Machine-learning estimates, not calculations

When a film of Pd(111) (Fm-3m) on CdP2(100) (Pna2_1) is calculated with surrogate r2SCAN+rVV10 (remark: this method failed a lab check: work of separation), the work of separation W_sep is 2.1 J/m^2.
We ran surrogate r2SCAN+rVV10 on a film of Bi4Se3(0001) (R-3m) on MoS2(0001) (P6_3/mmc) (remark: this method failed a lab check: work of separation) and found that its work of separation W_sep is 0.3 J/m^2.
We ran surrogate r2SCAN+rVV10 on a film of TiAl(101) (P4/mmm) on Y3Ge4(001) (Cmcm) and found that its work of separation W_sep is 2.4 J/m^2.
We ran surrogate r2SCAN+rVV10 on a film of NbN(10-11) (P-6m2) on SiO2(101) (P4_12_12) (remark: this method failed a lab check: work of separation) and found that its work of separation W_sep is 2.7 J/m^2.
When a film of WN(10-12) (P-6m2) on SrAg5(10-10) (P6/mmm) is calculated with surrogate r2SCAN+rVV10, the work of separation W_sep is 2.7 J/m^2.
When a film of V2AlC(0001) (P6_3/mmc) on Mg2GeO4(111) (Fd-3m) is calculated with surrogate r2SCAN+rVV10 (remark: this method failed a lab check: work of separation), the work of separation W_sep is 3.8 J/m^2.
We ran surrogate r2SCAN+rVV10 on a film of TaB(111) (Cmcm) on NbC(100) (Fm-3m) and found that its work of separation W_sep is 3.1 J/m^2.
When Zn(0001) on TiAl-ended Ti3AlC(001) (antiperovskite structure) is calculated with surrogate r2SCAN+rVV10 (remark: this method has passed no lab check, and failed one on pairs that react), the work of separation W_sep is 2.1 J/m^2.